* Rb4CdGe2O7 in Cmc21: ML-r²SCAN hole mass 10 m_e
* Co2Tb4C3 in P2/m, monoclinic: ML-r²SCAN plasma frequency 1.5 eV
* two-layer InCl3 slab: ML-r2SCAN+rVV10 (remark: this method failed a lab check) work of separation 0.17 J/m²
* V3Mg2Ag3O12 in I41/acd, tetragonal: ML-r2SCAN+U energy of formation -2.0 eV/atom
* Cu2Sb/ZnO (000-1) interface: ML-r²SCAN interface energy 0.9 J/m²
* CdZn4Ca3Si8P16 in Pc, monoclinic: ML-r²SCAN predicted band gap 1.3 eV
* Mn(AsF6)2 in P-1: ML-r2SCAN+U+rVV10 predicted band gap 4.3 eV
* melt-quenched amorphous Ge21.5Ta10.1O68.4: ML-r2SCAN+rVV10 (remark: a learned potential made the glass) formation energy -2.2 eV/atom
* Hf8O15 in P3121, trigonal: ML-r²SCAN static permittivity 33
* ScO4N in I4, tetragonal, (112)-oriented surface: ML-r2SCAN+rVV10 ionization energy 7.8 eV
* Al2ScSi in I4/mmm, tetragonal, (110)-oriented surface: ML-r²SCAN surface energy 1.3 J/m2
* HfW/a-HfO2: ML-r²SCAN (remark: a learned potential made the glass; this method failed a lab check) effective work function 3.5 eV